Estimated by a model fitted to DFT

Within ML-r2SCAN+rVV10, Pnma NiGe(001) on P4/mmm MnGa(001) is found to have a work of separation of 3.23 J/m². P21/m TiS3(001) on Pnna GeAsSe(001) was studied in ML-r2SCAN+rVV10, where its work of separation equals 0.27 J/m². a film of BaTiO3(100) (Amm2) on PdS2(001) (Pbca) was studied in ML-r2SCAN+rVV10, where its work of separation equals 0.7 J/m². Within ML-r2SCAN+rVV10, a film of TaNi2(001) (I4/mmm) on Pd3Te2(010) (Cmcm) is found to have a work of separation of 3.17 J/m². a film of Nb2C(100) (Pnma) on AlTaO4(010) (Pbcn) was studied in ML-r2SCAN+rVV10 (remark: this method failed a lab check: work of separation), where its work of separation equals 2.41 J/m². a film of Cu(100) (Fm-3m) on TiS3(101) (P21/m) was studied in ML-r2SCAN+rVV10 (remark: this method failed a lab check: work of separation), where its work of separation equals 1.75 J/m². Within ML-r2SCAN+rVV10, Ni(001) on SnO(001) (litharge structure) (remark: this method failed a lab check: a work of adhesion's change between two substrates) is found to have a work of separation of 2.07 J/m². Within ML-r2SCAN+rVV10, a film of In(001) (I4/mmm) on V2C(110) (Pbcn) is found to have a work of separation of 3.32 J/m². Pm-3n W(111) on Pbam Y4C5(100) was studied in ML-r2SCAN+rVV10, where its work of separation equals 2.88 J/m². Fm-3m K2S(110) on Pm-3m CsBr(110) was studied in ML-r2SCAN+rVV10, where its work of separation equals 0.29 J/m². Within ML-r2SCAN+rVV10, a film of PtTe2(0001) (P-3m1) on RbSmO2(10-11) (R-3m) (remark: this method failed a lab check: work of separation) is found to have a work of separation of 0.32 J/m². a film of V2C(111) (Pbcn) on NbPd3(101) (I4/mmm) was studied in ML-r2SCAN+rVV10, where its work of separation equals 5.25 J/m². Within ML-r2SCAN+rVV10, a film of Cr2AlC(10-10) (P63/mmc) on AgInS2(101) (I-42d) (remark: this method failed a lab check: work of separation) is found to have a work of separation of 1.4 J/m². Within ML-r2SCAN+rVV10, a film of Hf3Te2(001) (I4/mmm) on LuRh2(111) (Fd-3m) is found to have a work of separation of 1.38 J/m². a film of CaGeN2(110) (I-42d) on B(10-11) (R-3m) was studied in ML-r2SCAN+rVV10, where its work of separation equals 2.95 J/m². Within ML-r2SCAN+rVV10, a film of ThP(100) (Fm-3m) on YGe3(021) (Cmcm) is found to have a work of separation of 1.29 J/m². Within ML-r2SCAN+rVV10, a film of NbAs(101) (I41md) on Ca3PN(110) (Pm-3m) (remark: this method failed a lab check: work of separation) is found to have a work of separation of 1.23 J/m². a film of PrCd(100) (Pm-3m) on TiGa3(101) (I4/mmm) was studied in ML-r2SCAN+rVV10, where its work of separation equals 2.73 J/m². a film of PtSi(011) (Pnma) on HoTl(110) (Pm-3m) was studied in ML-r2SCAN+rVV10, where its work of separation equals 2.48 J/m². I4/m Ti5Se4(110) on I-42d CuInSe2(101) was studied in ML-r2SCAN+rVV10 (remark: this method failed a lab check: work of separation), where its work of separation equals 0.63 J/m². Within ML-r2SCAN+rVV10, a film of LaZn(110) (Pm-3m) on Ni(100) (Fm-3m) is found to have a work of separation of 3.49 J/m². Within ML-r2SCAN+rVV10, a film of W(100) (Pm-3n) on Ti6Ge5(010) (Ibam) is found to have a work of separation of 4.65 J/m². Within ML-r2SCAN+rVV10, WB(112) (α-MoB type) with a Mo(110) overlayer (remark: this method has passed no lab check, and failed one on pairs that react) is found to have a work of separation of 5.01 J/m². Within ML-r2SCAN+rVV10, a film of TaIrTe4(001) (Pmn21) on Y3TaO7(110) (C2221) (remark: this method failed a lab check: work of separation) is found to have a work of separation of 0.46 J/m². Within ML-r2SCAN+rVV10, Hf-terminated SrHfO3(010) (orthorhombic perovskite type) with a NiAl(110) overlayer (remark: this method failed a lab check: a work of adhesion's change between two substrates) is found to have a work of separation of 1.3 J/m². a film of HfGe2(010) (Cmcm) on PtGe(001) (Pnma) was studied in ML-r2SCAN+rVV10, where its work of separation equals 2.45 J/m². a film of B6As(0001) (R-3m) on WSe2(0001) (P63/mmc) was studied in ML-r2SCAN+rVV10, where its work of separation equals 0.55 J/m². a film of K2Se3(110) (Cmc21) on NiF2(100) (P42/mnm) was studied in ML-r2SCAN+rVV10, where its work of separation equals 0.46 J/m². a film of Hf3Ge2(110) (P4/mbm) on Ni2Si(001) (Pnma) was studied in ML-r2SCAN+rVV10, where its work of separation equals 4.72 J/m². a film of YGa2(0001) (P6/mmm) on TiRu(110) (Pm-3m) was studied in ML-r2SCAN+rVV10, where its work of separation equals 3.3 J/m². Within ML-r2SCAN+rVV10, a film of HfW2(110) (Fd-3m) on BiVO4(010) (C2/c) (remark: this method failed a lab check: work of separation) is found to have a work of separation of 2.61 J/m². B-terminated YB2(0001) (aluminium diboride type) with a Tl(0001) overlayer was studied in ML-r2SCAN+rVV10 (remark: this method has passed no lab check, and failed one on pairs that react), where its work of separation equals 2.11 J/m².